dicalcium diborate (space group P-1) | ML-DFT-HSE06 | normal-incidence reflectivity from ε_∞ 0.0587
barium strontium beryllium nitride BaSrBe4N4 (space group P4/mbm) | ML-r2SCAN and r2SCAN+rVV10 | normal-incidence reflectivity from ε_∞ 0.144
C4H8Cl3CoN (space group Cmc21) | ML-DFT-HSE06 | normal-incidence reflectivity from ε_∞ 0.0573
copper phosphide Cu3P11 (space group Cm) | ML-DFT-r2SCAN | normal-incidence reflectivity from ε_∞ 0.314
Ta3As18O3F11 (space group P-3m1) | ML-r2SCAN and r2SCAN+rVV10 | normal-incidence reflectivity from ε_∞ 0.180
magnesium scandium chloride MgScCl5 (space group Imm2) | ML-DFT-HSE06 | normal-incidence reflectivity from ε_∞ 0.0660
Ca3SeO6 (space group C2/c) | ML-DFT-HSE06 | normal-incidence reflectivity from ε_∞ 0.087
Cs3Li6Ce3In2As9 (space group P-1) | ML-DFT-r2SCAN | normal-incidence reflectivity from ε_∞ 0.272
Ba2Fe(PO4)2 (space group P21/c) | ML-r2SCAN+U and HSE06 | normal-incidence reflectivity from ε_∞ 0.0639
AgAlF5 (space group C2/c) | ML-PBEsol+U | normal-incidence reflectivity from ε_∞ 0.0646
Sr2MnTeO6 (space group Fm-3m) | ML-DFT-HSE06 | normal-incidence reflectivity from ε_∞ 0.102
Mn3TeO8 (space group Cmc21) | ML-DFT-HSE06 | normal-incidence reflectivity from ε_∞ 0.146
lanthanum silver selenide LaAg3Se3 (space group R-3) | ML-r2SCAN and r2SCAN+rVV10 | normal-incidence reflectivity from ε_∞ 0.230
Sr2Y2O5 (space group Pnma) | ML-DFT-HSE06 | normal-incidence reflectivity from ε_∞ 0.086
C10H24CdCl2N4S2 (space group P-1) | ML-DFT-HSE06 | normal-incidence reflectivity from ε_∞ 0.0614
nickel aluminum fluoride NiAlF7 (space group P21/c) | ML-DFT-r2SCAN | normal-incidence reflectivity from ε_∞ 0.069
Y4O4Se3 (space group Amm2) | ML-DFT-r2SCAN | normal-incidence reflectivity from ε_∞ 0.229
KRb3Au4I12Br4 (space group P-1) | ML-DFT-HSE06 | normal-incidence reflectivity from ε_∞ 0.155
SrTh4(AsO4)6 (space group R-3) | ML-DFT-r2SCAN | normal-incidence reflectivity from ε_∞ 0.078
Sr4VP7Ru4O32 (space group C2/m) | ML-DFT-HSE06 | normal-incidence reflectivity from ε_∞ 0.099
thallium iron hydride TlFeH4 (space group Cmcm) | ML-r2SCAN+U and HSE06 | normal-incidence reflectivity from ε_∞ 0.176
SrTi4(PO4)6 (space group R-3) | ML-DFT-r2SCAN | normal-incidence reflectivity from ε_∞ 0.092
Ac3MnRe2PO14 (space group Pnma) | ML-r2SCAN+U and HSE06 | normal-incidence reflectivity from ε_∞ 0.111
strontium scandium molybdenum oxide Sr2ScMoO6 (space group P21/c) | ML-r2SCAN+U and HSE06 | normal-incidence reflectivity from ε_∞ 0.144
Ag4CdGe2S7 (space group Cc) | ML-DFT-HSE06 | normal-incidence reflectivity from ε_∞ 0.175
Ba3Sr3Ca3V4Mo3O28 (space group F-43m) | ML-DFT-r2SCAN | normal-incidence reflectivity from ε_∞ 0.100
lead(II) selenite (space group Pnma) | ML-DFT-HSE06 | normal-incidence reflectivity from ε_∞ 0.124
potassium iron oxide K4FeO3 (space group Cc) | ML-r2SCAN+U and HSE06 | normal-incidence reflectivity from ε_∞ 0.0655
Ca2MgNP (space group Cmc21) | ML-DFT-HSE06 | normal-incidence reflectivity from ε_∞ 0.186
Ca2P2O6 (space group P21/c) | ML-DFT-HSE06 | normal-incidence reflectivity from ε_∞ 0.0551
CaZnTeS (space group P3m1) | ML-r2SCAN and r2SCAN+rVV10 | normal-incidence reflectivity from ε_∞ 0.170
cesium strontium calcium oxide Cs2SrCa4O12 (space group P4/nbm) | ML-DFT-HSE06 | normal-incidence reflectivity from ε_∞ 0.070